tetragonal BeMg₃S₄ (I4̄2m) by ML-r2SCAN+rVV10 and r2SCAN → largest shear d 8.3 pC/N
tetragonal CoMgS₂ (P4̄m2) by ML-r2SCAN+rVV10 and HSE06 → largest shear d 7.4 pC/N